According to ML-r²SCAN+rVV10 with HSE06 band edges, AlF3(10-14) [R-3c] grown on Ba2PbO4(001) [I4/mmm] has a conduction-band edge of the film above that of the substrate of 2.4 eV.
According to ML-r2SCAN, CeAg3Cl7 (Cm) has a mh* (∥ c) of 5 mₑ.
At the ML-r2SCAN level, LaPtZnGa2 (Imm2, #44) shows an imaginary part of the dielectric function at 633 nm of 17.
At the ML-r²SCAN+rVV10 level, P21/c LaTaO4(001) on R-3m NaRhO2(10-14) shows a d_min (film–substrate) of 2.1 Å.